Estimates for ideal, clean interfaces

{"formula": "La(0001) (P63/mmc) on NbPd3(001) (I4/mmm)", "xc": "ML-estimated r2SCAN+rVV10", "ideal work of separation (W_sep) [J m-2]": 3.04}
{"formula": "TiAl3(001) (I4/mmm) on Mo2B(101) (I4/mcm)", "xc": "ML-estimated r2SCAN+rVV10", "ideal work of separation (W_sep) [J m-2]": 4.44}
{"formula": "NbB2(0001) (P6/mmm) on MoO2(10-1) (P21/c)", "xc": "ML-estimated r2SCAN+rVV10", "ideal work of separation (W_sep) [J m-2]": 3.74}
{"formula": "Ti3Al(10-10) (P63/mmc) on Y3Ge5(010) (Fdd2)", "xc": "ML-estimated r2SCAN+rVV10", "ideal work of separation (W_sep) [J m-2]": 2.74}
{"formula": "Im-3m Na(110) on P4/nmm PrOCl(001)", "xc": "ML-estimated r2SCAN+rVV10", "remark": "this method failed a lab check: work of separation", "ideal work of separation (W_sep) [J m-2]": 0.24}
{"formula": "Ti3SiC2(0001) (P63/mmc) on RbTbS2(0001) (R-3m)", "xc": "ML-estimated r2SCAN+rVV10", "remark": "this method failed a lab check: work of separation", "ideal work of separation (W_sep) [J m-2]": 0.46}
{"formula": "TaSe3(10-2) (P21/m) on RbHoS2(0001) (R-3m)", "xc": "ML-estimated r2SCAN+rVV10", "remark": "this method failed a lab check: work of separation", "ideal work of separation (W_sep) [J m-2]": 0.28}
{"formula": "I4/mmm Pt2Si(101) on Pbcn V2C(111)", "xc": "ML-estimated r2SCAN+rVV10", "ideal work of separation (W_sep) [J m-2]": 3.57}
{"formula": "V3Ge(100) (Pm-3n) on MgS(100) (Fm-3m)", "xc": "ML-estimated r2SCAN+rVV10", "remark": "this method failed a lab check: work of separation", "ideal work of separation (W_sep) [J m-2]": 1.17}
{"formula": "Cu2ZnGeSe4(101) (I-42m) on B6As(0001) (R-3m)", "xc": "ML-estimated r2SCAN+rVV10", "ideal work of separation (W_sep) [J m-2]": 2.16}
{"formula": "SnTe(100) (Fm-3m) on Ca4P2O(001) (I4/mmm)", "xc": "ML-estimated r2SCAN+rVV10", "ideal work of separation (W_sep) [J m-2]": 1.02}
{"formula": "Nb3Sn(110) (Pm-3n) on YAlO3(001) (Pnma)", "xc": "ML-estimated r2SCAN+rVV10", "remark": "this method failed a lab check: work of separation", "ideal work of separation (W_sep) [J m-2]": 2.23}
{"formula": "P42/mnm ZnF2(101) on P212121 BaSiO3(001)", "xc": "ML-estimated r2SCAN+rVV10", "ideal work of separation (W_sep) [J m-2]": 1.04}
{"formula": "Nb5B6(010) (Cmmm) on BiOI(001) (P4/nmm)", "xc": "ML-estimated r2SCAN+rVV10", "remark": "this method failed a lab check: work of separation", "ideal work of separation (W_sep) [J m-2]": 1.04}
{"formula": "Pmmn Ag3Sn(001) on P42/mnm RuO2(110)", "xc": "ML-estimated r2SCAN+rVV10", "ideal work of separation (W_sep) [J m-2]": 1.45}
{"formula": "HfRu(110) (Pm-3m) on LaCuO3(11-20) (R-3c)", "xc": "ML-estimated r2SCAN+rVV10", "ideal work of separation (W_sep) [J m-2]": 5.27}
{"formula": "Ca2Ta2O7(110) (Fd-3m) on BaSnO3(110) (Pm-3m)", "xc": "ML-estimated r2SCAN+rVV10", "ideal work of separation (W_sep) [J m-2]": 1.2}
{"formula": "HfTe5(010) (Cmcm) on Be(10-11) (P63/mmc)", "xc": "ML-estimated r2SCAN+rVV10", "ideal work of separation (W_sep) [J m-2]": 0.45}
{"formula": "Hf2S(0001) (P63/mmc) on KH(100) (Fm-3m)", "xc": "ML-estimated r2SCAN+rVV10", "remark": "this method failed a lab check: work of separation", "ideal work of separation (W_sep) [J m-2]": 0.63}
{"formula": "Pt5Se4(001) (P21/c) on HoMg(110) (Pm-3m)", "xc": "ML-estimated r2SCAN+rVV10", "ideal work of separation (W_sep) [J m-2]": 2.97}
{"formula": "Ti(10-11) (P63/mmc) on TaS3(10-2) (P21/m)", "xc": "ML-estimated r2SCAN+rVV10", "ideal work of separation (W_sep) [J m-2]": 3.58}
{"formula": "I4/mmm La2O2Te(101) on P-62m CaAgP(10-10)", "xc": "ML-estimated r2SCAN+rVV10", "ideal work of separation (W_sep) [J m-2]": 1.37}
{"formula": "MoS2(0001) (R3m) on LaSeF(10-12) (P63/mmc)", "xc": "ML-estimated r2SCAN+rVV10", "ideal work of separation (W_sep) [J m-2]": 0.44}
{"formula": "R-3c Ti2O3(0001) on P-31m BaSb2O6(10-11)", "xc": "ML-estimated r2SCAN+rVV10", "remark": "this method failed a lab check: work of separation", "ideal work of separation (W_sep) [J m-2]": 2.81}